Estimates from a network trained on simulations for possibly hypothetical materials (not simulated directly):

1. Na₂AgAs (101) surface (space group #62), from the bulk band edges: ML-r2SCAN+rVV10 ionization potential 2.97 eV
2. Mg₃Hf₂PuN₆ (101̄) surface (space group #12), from the bulk band edges: ML-r²SCAN ionization potential 3.78 eV
3. RaSi₄O₉ (0001) surface (space group #188), from the bulk band edges: ML-HSE ionization potential 6.18 eV
4. tin(IV) oxide (SnO₂) (space group #62), (100) face, from the bulk band edges: ML-r²SCAN ionization potential 8.61 eV